Output of a DFT surrogate for materials that may not exist.

According to ML-HSE06 with spin–orbit coupling, In0.1875Al0.8125P/Al0.3125Ga0.6875P on GaAs(001) (remark: this method failed a lab check) has a CBO (Al₀.₃₁₂₅Ga₀.₆₈₇₅P − In₀.₁₈₇₅Al₀.₈₁₂₅P) of 0.1 eV.

At the ML-r²SCAN level, amorphous Ni52B10Co27Ti11 (remark: a learned potential made the glass) shows a density of 8.1 g cm⁻³.

At the ML-r²SCAN level, the neutral Si vacancy (V_Si) in cubic Ti₅Si (Fd3̄m, No. 227) (Si-rich) shows a ΔE_f of 3.8 eV.

At the ML-HSE level, rhombohedral CsPrF₄ (R3̄m, No. 166) (remark: 4f levels left out) shows an estimated energy gap of 8.7 eV.